Surrogate-model predictions

Diffusion of interstitial Mo in ZnO (charge state +3) was studied in ML-predicted DFT-r2SCAN, where its migration barrier equals 1.25 eV.

Within surrogate DFT-HSE06, the O–Cu complex (O_i–Cu_Hf) in monoclinic HfO2 is found to have an association energy (energy cost of separating the pair) for neutral pair from neutral constituents of 1.54 eV.

The vacancy–Re complex (VSi–ReSi) in 4H-SiC was studied in ML-DFT-HSE06, where its association energy (energy cost of separating the pair) for (Re_Si-V_Si)⁻ formed from Re_Si⁰ + V_Si⁻ equals 1.72 eV.

Within surrogate DFT-HSE06, the F–Nb complex (F_i–Nb_Ga) in GaN is found to have an association energy (energy cost of separating the pair) for neutral pair from neutral constituents of 3.02 eV.

Within estimated DFT-HSE06, the Ti–Be complex (TiB–BeB) in h-BN (remark: shallow levels aren't counted) is found to have an ε(0/+) − E_v of 0.1 eV.

Within ML-DFT-HSE06, the vacancy–Ge complex (VO–GeHf) in ordered Hf0.5Zr0.5O2 (Pc) (alloy in an ordered configuration) is found to have an association energy (energy cost of separating the pair) for Fermi level in the middle of the gap of 0.95 eV.

Within ML-predicted DFT-HSE06, diffusion of interstitial Al in α-quartz SiO2 (P3_221) (charge state -1) is found to have a migration barrier of 1.19 eV.

Within surrogate DFT-HSE06, the Mn–Sr complex (Mn_i–Sr_Si) in Si is found to have an association energy (energy cost of separating the pair) for neutral pair from neutral constituents of 1.92 eV.

Within estimated DFT-HSE06, the F–Li complex (F_i–Li_Ge) in tetragonal GeO2 (remark: shallow levels aren't counted) is found to have an E_c − ε(0/+) of 3.28 eV.

Within ML-predicted DFT-HSE06, the vacancy–Sn complex (VAl–SnAl) in AlN is found to have an association energy (energy cost of separating the pair) for (Sn_Al-V_Al)²⁺ formed from Sn_Al⁺ + V_Al⁺ of -0.43 eV.

The vacancy–Lu complex (VZn–LuIn) in InGaZnO4 (P2/m) (alloy in an ordered configuration) was studied in estimated DFT-HSE06, where its association energy (energy cost of separating the pair) for neutral pair from neutral constituents equals 0.1 eV.

Within surrogate DFT-HSE06, the F–Li complex (F_i–Li_Ga) in monoclinic Ga2O3 (remark: shallow levels aren't counted) is found to have an ε(−/0) − E_v of 1.49 eV.